# Properties predicted by machine learning for materials that may not exist (not calculations)

ML-DFT (r2SCAN) predicts that amorphous Ni71Al20La9 oxide (remark: a learned potential made the glass) has a static relative permittivity ε_r of 13.1.